Estimated by a model fitted to DFT

ML-predicted r2SCAN+rVV10 predicts that Ta(110) in contact with rutile-structured SnO₂(110) (remark: this method failed a lab check: a work of adhesion's change between two substrates) has an ideal work of separation (W_sep) of 3.3 J/m2.